## NbPd3 (001) surface (I4/mmm)
ML-RPBE results
CO adsorption energy (RPBE): -1.32 eV

## Ir6Pt2B8IBr2 (010) surface (P-1)
ML-RPBE results
DFT (RPBE) adsorption energy for H*: -0.12 eV

## Co3P2C (P4132), (110) surface
ML-r²SCAN results
E_ads(Cl) from r2SCAN: -1.15 eV

## HfPt6Al (001) surface (P4/mmm)
ML-RPBE results
DFT (RPBE) adsorption energy for O*: 0.70 eV

## PdPtAu3 (0001) surface (R-3m)
an ML model of the study of adsorption in HSE06+D4 (starting from r²SCAN's structures) results
energy change on hydrogen adsorption using the HSE06 hybrid functional with Grimme's D4 dispersion: -0.03 eV

## MgNi3O4 (11-1) surface (Cm)
an ML model of the study of adsorption in HSE06+D4 (starting from r²SCAN's structures) results
adsorption energy E_ads of CO calculated using HSE06 with the D4 dispersion correction: -1.17 eV

## sodium rhodanide (NaSCN) (Pnma), (011) surface
an ML model of the study of adsorption in HSE06+D4 (starting from r²SCAN's structures) results
energy change on oxygen adsorption using the HSE06 hybrid functional with Grimme's D4 dispersion: 2.43 eV

## HfNbAl4 (F-43m), (110) surface
ML-r²SCAN results
E_ads(S) from r2SCAN: -2.74 eV

## LaNiSb (114) surface (I41md)
an ML model of the study of adsorption in HSE06+D4 (starting from r²SCAN's structures) results
adsorption energy E_ads of OH calculated using HSE06 with the D4 dispersion correction: -1.93 eV

## LaCuAu (0001) surface (P-6m2)
ML-RPBE results
DFT (RPBE) adsorption energy for H*: -0.43 eV

## Fe3Ru7 (001) surface (C2/m)
ML-RPBE results
DFT (RPBE) adsorption energy for C*: 1.40 eV

## Sr2NiZn (01-18) surface (R3m)
ML-RPBE results
DFT (RPBE) adsorption energy for H*: -0.45 eV

## Sc3ZnAl2 (001) surface (P4/mmm)
ML-RPBE results
DFT (RPBE) adsorption energy for N*: -2.52 eV

## Co3NiAl4 (P4/mmm), (110) surface
ML-RPBE results
DFT (RPBE) adsorption energy for N*: -0.39 eV

## AcCuZnP2 (0001) surface (P3m1)
an ML model of the study of adsorption in HSE06+D4 (starting from r²SCAN's structures) results
energy change on hydrogen adsorption using the HSE06 hybrid functional with Grimme's D4 dispersion: 0.49 eV

## LaPtSi (212) surface (Pnma)
an ML model of the study of adsorption in HSE06 (starting from r²SCAN's structures) results
E_ads of CO (HSE06): -1.31 eV